monoclinic C11H8N2 (Cc), interstitial Cu; an ML model of the study of a defect (r²SCAN, against HSE06's band edges) (remark: further charges may be stable); mid-gap defect formation energy in the most favourable chemical-potential limit 1.8 eV
cubic Ga4Sb3As (P-43m), interstitial H, at the allowed chemical potentials that minimize its formation energy; ML-r²SCAN+rVV10 with HSE06 band edges (remark: further charges may be stable); E_form (E_F at midgap) 1.9 eV
tetragonal CsNaTe (cesium sodium telluride) (P4/nmm), Pr dopant on a Na site, at the allowed chemical potentials that minimize its formation energy; ML-r²SCAN+rVV10 with HSE06 band edges (remark: further charges may be stable); E_form (E_F at midgap) 0.1 eV
monoclinic GaBa2GeN (P2_1/m), Zn dopant on a Ge site, at the allowed chemical potentials that minimize its formation energy; ML-r²SCAN+rVV10 with HSE06 band edges (remark: further charges may be stable); E_form (E_F at midgap) 1.0 eV
triclinic Er2Sm5BCl2O11 (P-1), Er vacancy, at the allowed chemical potentials that minimize its formation energy; ML-r²SCAN with HSE06 band edges (remark: further charges may be stable); E_form (E_F at midgap) 1.6 eV
rhombohedral Ge4TeSe3 (R3m), F dopant on a Se site, at the allowed chemical potentials that minimize its formation energy; ML-r²SCAN+rVV10 with HSE06 band edges (remark: further charges may be stable); E_form (E_F at midgap) 1.4 eV
monoclinic Si6BiPb2AuS13 (Cm), Ge dopant on a S site, at the allowed chemical potentials that minimize its formation energy; ML-r²SCAN with HSE06 band edges (remark: further charges may be stable); E_form (E_F at midgap) 2.1 eV
orthorhombic Sb4Te3S3 (Pmc2_1), interstitial H; an ML model of the study of a defect (r²SCAN+rVV10, against HSE06's band edges) (remark: further charges may be stable); mid-gap defect formation energy in the most favourable chemical-potential limit 0.8 eV
monoclinic Al2O3 (aluminum oxide) (C2/m), interstitial Ni, at the allowed chemical potentials that minimize its formation energy; ML-r²SCAN with HSE06 band edges (remark: further charges may be stable); E_form (E_F at midgap) 3.9 eV
Gd3MnGaS7 (F-43m), Mn vacancy, in the growth that favours it most; ML-r²SCAN+rVV10 with HSE06 band edges (remark: further charges may be stable); E_form (E_F at midgap) 0.7 eV
monoclinic In2Ag2Se3S (C2), interstitial Cd; an ML model of the study of a defect (r²SCAN+rVV10, against HSE06's band edges) (remark: further charges may be stable); mid-gap defect formation energy in the most favourable chemical-potential limit 1.8 eV
Cd7ZnTe8 (F-43m), As on Te's site; an ML model of the study of a defect (r²SCAN+rVV10, against HSE06's band edges) (remark: further charges may be stable); mid-gap defect formation energy in the most favourable chemical-potential limit 0.4 eV